Estimated by a model fitted to DFT

According to surrogate r2SCAN+rVV10, Cr2AlC(0001) on InP(111)B (remark: this method failed a lab check: work of separation) has a W_sep of 3.65 J/m².